Values estimated by a neural network for known or invented materials (not simulated directly):

Mg10GaHg4Ge in I4/mcm, (110) surface by ML-RPBE => adsorption energy of O by RPBE -1.37 eV
Cs1 K1 Pd1 Te2 in Imm2, F substitutional on Cs by ML-HSE06 (remark: further charges may be stable) => transition level above valence band (+1/0) 0.23 eV